Ga2Zr2O7 (P43212), (111) surface
functional: ML-r2SCAN+rVV10
ionization energy: 7.02 eV

H2Si2Se3 (#150), (0001) facet
functional: ML-r2SCAN
ionization energy: 6.13 eV